Crystal	Space group	Case	Method	Remark	Result
Y4In6Ge5O25	I222	-	ML-DFT (r2SCAN)	-	Debye temperature θ_D from the average phonon frequency 694 K
tetragonal La₂Pt₄CuAs₃	P-4m2	-	ML-DFT (r2SCAN)	-	ρ_0λ along the best axis 15.7 ×10⁻¹⁶ Ω m²
Sr2Co2Si5Ge4	I422	-	ML-GW (G0W0@HSE06)	-	estimated E_g (with SOC) 0.68 eV
orthorhombic HgZn₂Te₃	Cmc2₁	vacant tellurium site (Va(Te)), at the chemical potential limit most favorable to the defect	ML-r²SCAN+rVV10 with HSE06 band edges	further charges may be stable	formation energy E_f of the defect with charge +2 for a Fermi level at the top of the valence band 1.13 eV
orthorhombic Nb₅Ru₆Sb	Immm	-	ML-DFT (r2SCAN)	-	imaginary part of the dielectric function at 633 nm 35.7
orthorhombic Na₂MgO₂	Immm	-	ML-DFT (r2SCAN)	-	C44 22.8 GPa
amorphous C-B-Zr (13 at.% B and 6 at.% Zr, balance C, density 3.046 g/cm³)	-	-	ML-r²SCAN+rVV10	a learned potential made the glass; the potential biases the coordination	average CN 3.9
orthorhombic Ba₄AgS₃	Pmmm	-	ML-r²SCAN+rVV10	-	width of the hyperbolic frequency range 0.002 eV
K4Rb2Mg4Br7Cl7	I4/mmm	-	ML-r²SCAN+rVV10	-	in-plane (ab) electron effective mass 0.39 m₀
Zr2NiPd	P-43m	-	ML-DFT (r2SCAN)	-	R at λ = 550 nm 48.5 %
orthorhombic Tl₂Pd₃O₄	Fddd	-	ML-r²SCAN with spin–orbit coupling	-	valence-band spin splitting 0.00 meV
rhombohedral Sc₃TiCo₈	R3m	-	ML-DFT (r2SCAN)	-	density 6.77 g/cm³